Surrogate-model predictions for known or invented materials (not calculations).

When Rb3Cr11S18 (#12) (at 300 K) is calculated with ML-r²SCAN, the isotopically pure lattice thermal conductivity is 4.8 W/(m K). When Li4PbNiO6 (#5) (at 300 K) is calculated with ML-r²SCAN+U, the isotopically pure lattice thermal conductivity is 3.6 W/(m K). When Bi2ScSe4Cl (#12) is calculated with ML-r²SCAN+rVV10, the mean lattice thermal conductivity with one isotope of each element at 300 K by the Boltzmann equation in r2SCAN is 1.20 W/(m K). We ran ML-r²SCAN+rVV10 on BaScGaS5 (Cm) (at 300 K) and found that its isotopically pure lattice thermal conductivity is 2.01 W/(m K). We ran ML-r²SCAN on Hf3ZrSn4O16 (#2) (temperature: 300) and found that its mean lattice thermal conductivity with one isotope of each element at 300 K by the Boltzmann equation in r2SCAN is 13.7 W/(m K). We ran ML-r²SCAN on Ba6Zn4Si4Cl6O15 (Pmn21) and found that its mean lattice thermal conductivity with one isotope of each element at 300 K by the Boltzmann equation in r2SCAN is 0.80 W/(m K). When TiTa2O7 (#62) is calculated with ML-r²SCAN, the mean lattice thermal conductivity with one isotope of each element at 300 K by the Boltzmann equation in r2SCAN is 4.9 W/(m K). When RbRa2Hg3F11 (Cmcm) (at 300 K) is calculated with ML-r²SCAN, the isotopically pure lattice thermal conductivity is 0.79 W/(m K). When AlMnMo2O6 (R3) (at 300 K) is calculated with ML-r²SCAN+U, the isotopically pure lattice thermal conductivity is 11.4 W/(m K). We ran ML-r²SCAN+rVV10 on Mg8Mo4Se15S5 (#14) (at 300 K) and found that its isotopically pure lattice thermal conductivity is 2.27 W/(m K). We ran ML-r²SCAN on C12H12Br4CuN2 (P-1) (at 300 K) and found that its isotopically pure lattice thermal conductivity is 1.11 W/(m K). When W3MoSe6S2 (#156) (at 300 K) is calculated with ML-r²SCAN+rVV10, the isotopically pure lattice thermal conductivity is 57 W/(m K).